monoclinic Au<sub>4</sub>Ca<sub>3</sub>Ge<sub>2</sub> (C2/m) / ML-r2SCAN / intraband plasma frequency 3.8 eV
amorphous Sr77B20Ni3 oxynitride with 20% N / ML-r2SCAN+rVV10 (remark: a learned potential made the glass) / tensile modulus 50 GPa
amorphous As51B49 oxynitride with 52% N / ML-r2SCAN+rVV10 (remark: a learned potential made the glass) / tensile modulus 79 GPa
Ac3Zr2N4 (C2) / ML-PBEsol / resistivity ρ at 300 K 78 micro-ohm cm
Ta<sub>0.73</sub>Nb<sub>0.21</sub>Zr<sub>0.06</sub>O<sub>2.47</sub> glass / ML-r2SCAN+rVV10 (remark: a learned potential made the glass) / density (d) 6.7 g/cm^3
lanthanum barium oxynitride glass (La<sub>0.95</sub>Ba<sub>0.05</sub>O<sub>0.562</sub>N<sub>0.609</sub>) / ML-r2SCAN with HSE06's shift (remark: a learned potential made the glass; this method failed a lab check) / predicted Tauc gap energy E<sub>T</sub> 2.6 eV
a-HfO<sub>2</sub>/AlTi interface, with 2 O/nm² at the interface / ML-r2SCAN (remark: a learned potential made the glass; this method failed a lab check) / metal gate effective work function 3.7 eV
P63/mmc Ti2AlN(10-10) on Pnma Ca2SiO4(110) / ML-r2SCAN+rVV10 (remark: this method failed a lab check) / work of separation per unit area 1.0 J m-2
tetragonal GaBe<sub>2</sub>NaO<sub>4</sub> (I-42m) / ML-r2SCAN (remark: without LO-TO splitting) / maximum zone-center phonon frequency (no LO-TO splitting) 816 cm⁻¹
orthorhombic NbLuGe (Pnma) / ML-r2SCAN / predicted band-gap energy 0.0 eV
Te<sub>0.76</sub>Ge<sub>0.15</sub>Sb<sub>0.09</sub> glass / ML-r2SCAN+rVV10 (remark: a learned potential made the glass) / density (d) 5.6 g/cm^3
NdMgSn (I4/mmm), (110) surface / ML-r2SCAN / workfunction 3.7 eV
tetragonal GaCoFe<sub>14</sub>Ge<sub>4</sub> (I-4) / ML-r2SCAN / rigidity modulus 56 GPa
orthorhombic Hg<sub>2</sub>Cu<sub>3</sub>Pt<sub>4</sub> (Cmmm), (111) face / ML-r2SCAN / workfunction 4.8 eV
Al<sub>0.125</sub>Ga<sub>0.875</sub>As<sub>0.9375</sub>P<sub>0.0625</sub>/GaP interface, (001) orientation, at the in-plane lattice constant of GaP / ML-HSE06 with spin–orbit coupling (remark: this method failed a lab check) / valence band lineup (first layer measured from the second layer) 0.6 eV
Pd3Cd (P63/mmc) / ML-r2SCAN / B<sub>0</sub> 153 GPa